According to ML-r2SCAN, NaSb3O2(GeO4)2 (P1) has an electron band mass of 0.97 m_e. According to ML-r2SCAN+rVV10, C<sub>5</sub>H<sub>4</sub>NCl<sub>3</sub> (C2/m) has an electron band mass of 3.5 m_e. At the ML-r2SCAN level, BaSr3Mg2H12 (Ama2) shows an electron band mass of 0.79 m_e. According to ML-r2SCAN+U, Bi<sub>2</sub>GaScO<sub>6</sub> (Pc) has an electron band mass of 0.60 m_e. According to ML-r2SCAN, CaAl2GeO6 (Pmna) has an electron band mass of 0.44 m_e. At the ML-r2SCAN+rVV10 level, SrSbO<sub>2</sub>F (Cmcm) shows an electron band mass of 0.81 m_e. According to ML-r2SCAN+rVV10, SrCaMgBr<sub>6</sub> (P-31c) has an electron band mass of 0.37 m_e. According to ML-r2SCAN+U, BaMg2Zr2O7 (I4/mmm) has an electron band mass of 0.68 m_e. At the ML-r2SCAN+rVV10 level, Fr<sub>2</sub>CaThS<sub>4</sub> (P2/m) shows an electron band mass of 0.63 m_e. At the ML-r2SCAN level, Fr<sub>3</sub>Ba<sub>3</sub>Ca<sub>2</sub>Co<sub>3</sub>H<sub>22</sub> (P-1) shows an electron band mass of 1.42 m_e. At the ML-r2SCAN+rVV10 level, LiCl<sub>2</sub> (P-1) shows an electron band mass of 1.42 m_e. According to ML-r2SCAN, NbTcTe (F-43m) has an electron band mass of 0.28 m_e. According to ML-r2SCAN, K<sub>3</sub>Li<sub>3</sub>Nb<sub>2</sub>O<sub>8</sub> (P-1) has an electron band mass of 1.03 m_e. At the ML-HSE06 with spin-orbit coupling where it matters, over all directions level, Sn(PF<sub>6</sub>)F (P1) shows an electron band mass of 1.27 m_e. At the ML-r2SCAN level, Cs<sub>2</sub>Cd<sub>3</sub>Se<sub>4</sub> (Ibam) shows an electron band mass of 0.224 m_e. At the ML-r2SCAN+rVV10 level, C<sub>30</sub>H<sub>16</sub>N<sub>4</sub> (P-1) shows an electron band mass of 3.7 m_e.